Approximate values from a learned model for real and hypothetical materials (not calculations)

Formula	Theory	Remark	CBO (second layer − the first layer) [eV]
CdSe/In0.125Ga0.875As on InP(001)	ML-HSE06 with spin–orbit coupling	this method failed a lab check	0.2
InP/In$_{0.1875}$Ga$_{0.8125}$As$_{0.375}$Sb$_{0.625}$ heterostructure grown on GaSb(001)	ML-HSE06 with spin–orbit coupling	this method failed a lab check	0.0
Al0.3125Ga0.6875As/GaP on GaAs(110)	ML-HSE06 with spin–orbit coupling	this method failed a lab check	-0.1
Hg$_{0.125}$Mg$_{0.875}$Se$_{0.25}$Te$_{0.75}$/InGaSb (50% In) heterostructure grown on MgTe(110)	ML-HSE06 with spin–orbit coupling	this method failed a lab check	-0.7
GaP/AlGaN (68.75% Al) heterostructure grown on GaN(10$\bar{1}$0)	ML-HSE06 with spin–orbit coupling	this method failed a lab check	0.6
InGaP (12.5% In)/GaAsSb (56.25% Sb) heterostructure grown on InP(001)	ML-HSE06 with spin–orbit coupling	this method failed a lab check	0.1
HgZnSe (50% Hg)/GaPSb (68.75% Sb) heterostructure grown on Ge(110)	ML-HSE06 with spin–orbit coupling	this method failed a lab check	0.8
GaSb/In$_{0.25}$Al$_{0.75}$As$_{0.3125}$Sb$_{0.6875}$ heterostructure grown on In$_{0.375}$Al$_{0.625}$Sb(001)	ML-HSE06 with spin–orbit coupling	this method failed a lab check	0.5
In$_{0.1875}$Ga$_{0.8125}$As$_{0.5625}$P$_{0.4375}$/AlGaAs (56.25% Al) heterostructure grown on In$_{0.5625}$Al$_{0.4375}$P(001)	ML-HSE06 with spin–orbit coupling	this method failed a lab check	0.3
InP/InAlAs (12.5% In) heterostructure grown on In$_{0.6875}$Al$_{0.3125}$P(001)	ML-HSE06 with spin–orbit coupling	this method failed a lab check	0.4
AlGaP (50% Al)/AlAsP (81.25% P) heterostructure grown on GaP(001)	ML-HSE06 with spin–orbit coupling	this method failed a lab check	-0.3
InAlN (25% In)/In$_{0.125}$Al$_{0.4375}$Ga$_{0.4375}$N heterostructure grown on GaN(0001)	ML-HSE06 with spin–orbit coupling	this method failed a lab check	0.0
ZnCdSe (18.75% Zn)/In$_{0.4375}$Ga$_{0.5625}$As$_{0.375}$Sb$_{0.625}$ heterostructure grown on Hg$_{0.4375}$Mg$_{0.5625}$Se(110)	ML-HSE06 with spin–orbit coupling	this method failed a lab check	0.2
Hg$_{0.6875}$Zn$_{0.3125}$S$_{0.0625}$Te$_{0.9375}$/ZnMgTe (31.25% Zn) heterostructure grown on CdSe$_{0.375}$Te$_{0.625}$(001)	ML-HSE06 with spin–orbit coupling	this method failed a lab check	1.5
SiGe (25% Ge)/Al$_{0.6875}$Ga$_{0.3125}$As$_{0.75}$Sb$_{0.25}$ heterostructure grown on Si$_{0.25}$Ge$_{0.75}$(001)	ML-HSE06 with spin–orbit coupling	this method failed a lab check	0.5
Hg$_{0.4375}$Zn$_{0.25}$Cd$_{0.3125}$Te/Cd$_{0.75}$Mg$_{0.25}$Se$_{0.0625}$Te$_{0.9375}$ heterostructure grown on Hg$_{0.6875}$Zn$_{0.3125}$Te(001)	ML-HSE06 with spin–orbit coupling	this method failed a lab check	0.6
GaAsP (12.5% P)/GaPSb (12.5% Sb) heterostructure grown on GaAs(110)	ML-HSE06 with spin–orbit coupling	this method failed a lab check	0.2
In0.9375Al0.0625As0.125P0.875/In0.75Al0.0625Ga0.1875As on AlSb(001)	ML-HSE06 with spin–orbit coupling	this method failed a lab check	-0.4
InGaAs (87.5% In)/In$_{0.4375}$Ga$_{0.5625}$As$_{0.3125}$Sb$_{0.6875}$ heterostructure grown on In$_{0.375}$Ga$_{0.625}$As(001)	ML-HSE06 with spin–orbit coupling	this method failed a lab check	0.6
SiGe (21.875% Ge)/AlGaAs (93.75% Al) heterostructure grown on Ge(001)	ML-HSE06 with spin–orbit coupling	this method failed a lab check	0.5
Ge/ZnMgSe (81.25% Zn) heterostructure grown on GaAs(110)	ML-HSE06 with spin–orbit coupling	this method failed a lab check	0.1
GaAs/Al$_{0.5625}$Ga$_{0.4375}$As$_{0.9375}$P$_{0.0625}$ heterostructure grown on Ge(110)	ML-HSE06 with spin–orbit coupling	this method failed a lab check	0.3
InGaP (87.5% In)/Hg$_{0.25}$Zn$_{0.1875}$Mg$_{0.5625}$S heterostructure grown on GaAs(001)	ML-HSE06 with spin–orbit coupling	this method failed a lab check	0.0
AlAs/InAlP (81.25% In) heterostructure grown on GaAs(001)	ML-HSE06 with spin–orbit coupling	this method failed a lab check	0.0